Neither calculated nor measured, every value below is a machine-learned model's estimate of what the named method would find. Some random noise has been added.

Estimated work of separation (relaxed separated slabs minus the joined interface, per unit area, with the impurity on its preferred side) for Pb(111) on MgF$_{2}$(110) with O at a dose of 5.1e14 cm^-2 between them (remark: not checked against measurements) (ML-predicted DFT (r2SCAN)): 0.4 J m-2.
Our ML-predicted r²SCAN+rVV10 estimate of the relaxed work of separation for the interface between Cd(0001) and V-terminated VB$_{2}$(0001) containing B impurities at 7.4e14 cm⁻² (remark: this method has passed no lab check, and failed one on pairs that react) is about 1.7 J m-2.
Based on ML-predicted r²SCAN+rVV10, the work of adhesion (energy per area to part the interface into relaxed surfaces, leaving the impurity where the energy is lower) for Ru(0001) on β-silicon nitride-type Si$_{3}$N$_{4}$(10$\bar{1}$0) with 10.2 atoms/nm² of F trapped beneath the film (remark: this method failed its lab check) is estimated at 1.6 J m-2.
Checked the ML-predicted DFT (r2SCAN) relaxed work of separation (impurity left on the energetically preferred surface) for an overlayer of Cu(111) on Mo$_{2}$N(001) with 0.20 ML of B at the buried interface (remark: not checked against measurements) and got 2.57 J m-2.
Here the relaxed separation work for Sr(001) on BaO-terminated BaZrO$_{3}$(001) with 8.9 atoms/nm² of Cl where the two meet (remark: this method failed a lab check: a work of adhesion's change between two substrates) is given by ML-predicted r²SCAN+rVV10 as 0.3 J m-2.
For the relaxed interfacial work of separation for a layer of Ir(001) on a substrate of LiTaO$_{3}$(10$\bar{1}$0) with 4.3 atoms of Cl per square nanometre sandwiched between them (remark: not checked against measurements), the ML-predicted DFT (r2SCAN) value is about 0.0 J m-2.
Modelling Ni(111) on PtCoO$_{2}$(01$\bar{1}$2) with S impurities at 4.3e14 cm⁻² between them (remark: this method has passed no lab check, and failed one on pairs that react) with ML-predicted r²SCAN+rVV10, one finds that the work of separation (relaxed, with the impurity staying on whichever surface gives the lower energy) is 1.1 J m-2.
Estimated work of separation for Ni(001) on YF$_{3}$(111) with Cr at a dose of 5.0e14 cm^-2 where the two meet (remark: this method failed a lab check: a work of adhesion's change between two substrates) (ML-predicted r²SCAN+rVV10): 1.3 J m-2.
The film-substrate work of separation (including relaxation, with the impurity remaining on the surface where it is more stable) for CuPd(110) in contact with Mo$_{2}$N(001) across an interface containing 8.3e14 atoms/cm² of C (remark: this method has passed no lab check, and failed one on pairs that react), according to ML-predicted r²SCAN+rVV10, is about 1.40 J m-2.
Method: ML-predicted r²SCAN+rVV10; property: relaxed separation work; structure: the Pt$_{3}$Sn(111)-on-S-terminated Ti$_{2}$SC(0001) interface carrying Cl impurities at 5.2e14 cm⁻² (remark: this method has passed no lab check, and failed one on pairs that react); value: 0.48 J m-2.
For a film of Au(001) on Pd$_{2}$Si(11$\bar{2}$1) with 11.3 atoms of N per square nanometre at the interface (remark: not checked against measurements), we find the ML-predicted DFT (r2SCAN) relaxed work of separation (cost per unit area of detaching the film, with the impurity on the more favourable face) to be about 0.0 J m-2.
